Rough figures, taken from calculations and perturbed at random

| crystal | system | functional | remark | charge-conserving binding energy for N_O(-1) + F_i(-1) → N_O–F_i(-2) [eV] |
|---|---|---|---|---|
| monoclinic HfO2 | complex of N in place of one O atom and a F atom at an interstitial site | approximate HSE06 | N_O–F_i can rearrange into a lower defect; F_i can rearrange into a lower defect | -0.39 |